Rough figures, taken from calculations and perturbed at random

{"formula": "beta-Ga2O3", "sg": "No. 12", "case": "Fe substitutional on Ga adjacent to a Zn substitutional on Ga (Fe_{Ga}–Zn_{Ga})", "xc": "approximate HSE06 hybrid DFT", "pair binding energy for Fermi level at the conduction band minimum (energy released on pairing) [eV]": -0.46}
{"formula": "α-Al2O3", "case": "Hf substitutional on Al adjacent to H at an interstitial site (Hf_{Al}–H_{i})", "xc": "approximate HSE06 hybrid DFT", "pair binding energy for (Hf_{Al}–H_{i})′ from Hf_{Al}× + H_{i}′ (energy released on pairing) [eV]": 1.26}
{"formula": "4H-SiC", "sg": "No. 186", "case": "Si antisite on the C site adjacent to a Ti substitutional on Si (Si_{C}–Ti_{Si})", "xc": "approximate HSE06 hybrid DFT", "pair binding energy for (Si_{C}–Ti_{Si})••• from Si_{C}• + Ti_{Si}× + 2 h⁺ (energy released on pairing) [eV]": 1.1}
{"formula": "GaAs", "case": "Cu substitutional on Ga adjacent to a Mg substitutional on Ga (Cu_{Ga}–Mg_{Ga})", "xc": "approximate HSE06 hybrid DFT", "pair binding energy for (Cu_{Ga}–Mg_{Ga})′′′ from Cu_{Ga}′′ + Mg_{Ga}′ (energy released on pairing) [eV]": -0.36}
{"formula": "monoclinic HfO2", "sg": "No. 14", "case": "F substitutional on O adjacent to a Nb substitutional on Hf (F_{O}–Nb_{Hf})", "xc": "approximate HSE06 hybrid DFT", "trap level E_t − E_v (+/0) [eV]": 4.35}